Please note that all values here are machine-learned estimates of the indicated method's results, not actual calculations or measurements. Some random noise has been added.

For reference, the ML-r2SCAN bulk-to-interface transfer energy (dopant energy at the best interface site minus that in the semiconductor) for a single Zn interstitial sitting between the ReSi (relaxed from COD 4124670) film and the Si(111) surface (remark: an idealized interface) is -1.7 eV.
For Li at an interstitial site at the interface of Si(110) with an overlayer of PdGa (relaxed from COD 8103055) (remark: an idealized interface), the interfacial segregation energy (energy at the preferred interface site, taking the semiconductor interior as zero) expected from ML-r2SCAN is -0.9 eV.
The value we adopt for the ML-r2SCAN best-site segregation energy (interface minus semiconductor interior) of C at an interstitial site at the plane of contact between Cu3Se2 and Si(001) (remark: an idealized interface) is -1.1 eV.
For amorphous La0.6Al0.4O1.5 on Ge(001) with a single Se atom replacing Ge at the interface (remark: an idealized interface; a learned potential made the glass), the dopant segregation energy at the ML-r2SCAN level of theory is -1.5 eV.
Applied to the N_i defect at the CaBi2 (relaxed from COD 7226121)/Si(001) interface (remark: an idealized interface), ML-r2SCAN gives the segregation energy per dopant atom as about -2.1 eV.
The short answer is that the ML-r2SCAN segregation energy (dopant energy at the best interface site minus that inside the semiconductor) for substitutional S at the junction of HfN (rock salt) and Si(110) (remark: an idealized interface) is -2.77 eV.
Estimated interfacial segregation energy for Te occupying one Si site at the junction of amorphous Sc0.9Al0.1O1.5 and Si(001) (remark: an idealized interface; a learned potential made the glass) (ML-r2SCAN): -1.0 eV.
Based on ML-r2SCAN, the interfacial segregation energy for a single Zn atom replacing Si at the interface of Si(111) with an overlayer of Cd (remark: an idealized interface) is estimated at -1.2 eV.
The table lists the ML-r2SCAN segregation energy per atom (most stable interface position minus a position inside the semiconductor) for Er3Si5 on Si(110) with an interstitial Zn atom at the interface (remark: an idealized interface) as -2.4 eV.
ML-r2SCAN | N at a site normally held by Si placed at the RhSn (relaxed from COD 1538742)-on-Si(111) interface (remark: an idealized interface) | segregation energy (minimum dopant energy over interface sites minus its energy within the semiconductor) | about -2.0 eV
With ML-r2SCAN, the segregation energy (best interface site versus semiconductor bulk, negative values favour pile-up) for the Nb interstitial at an interface site in the TiCu2Al/Si(110) stack (remark: an idealized interface) is -1.68 eV.
Checked the ML-r2SCAN segregation energy (dopant energy at the best interface site minus that inside the semiconductor) for the TaSi2/Ge(111) interface with a single Al interstitial (remark: an idealized interface) and got -3.2 eV.
Based on ML-r2SCAN, the interface segregation energy for Ag at an interstitial site at the interface of PdSi on Ge(001) (remark: an idealized interface) is estimated at -2.4 eV.
Note that the ML-r2SCAN segregation energy (energy change on moving the dopant from inside the semiconductor to its most stable interface site) for the Fe interstitial at the interface that Si(001) forms with Lu (hcp) (remark: an idealized interface) is -2.3 eV.
According to ML-r2SCAN, the dopant segregation energy (positive if the dopant prefers the semiconductor interior to every interface site) for the PtSi/Ge(111) interface with Bi at a site normally held by Ge (remark: an idealized interface) equals -1.1 eV.
In ML-r2SCAN, the segregation energy (minimum dopant energy over interface sites minus its energy within the semiconductor) associated with Mg occupying one Si site at the interface that SiGe(001) forms with YGa2 (remark: an idealized interface) is -1.78 eV.
Question: For a substitutional Al atom at the SiGe(001) face beneath a layer of amorphous Y2O3 (remark: an idealized interface; a learned potential made the glass), what is the interface segregation energy (lowest-energy interface site minus semiconductor bulk site) in ML-r2SCAN? Answer: -1.0 eV.
